Machine-learning estimates (not calculations):

We ran ML-DFT-r2SCAN on SrY$_4$Si$_6$Ni$_3$Ru$_9$ [P4/mmm] and found that its ħω_p,min is 1.65 eV.
We ran ML-r²SCAN+rVV10 on YSn$_4$Se$_8$ [R$\bar{3}$m] and found that its ħω_p,min is 1.87 eV.